Values estimated by a neural network:

Calculations on a (01-18)-oriented CaSi2 surface [R-3m, No. 166] with ML-r2SCAN+rVV10 yield a WF of 3.79 eV.